Surrogate-model predictions for real and hypothetical materials (not first-principles results):

ZrOsAs2 in P-3m1
functional: ML-r2SCAN
Poisson ratio: 0.29

intermetallic NaMgBi in P-62m, hexagonal
functional: ML-r2SCAN+rVV10
Poisson ratio: 0.23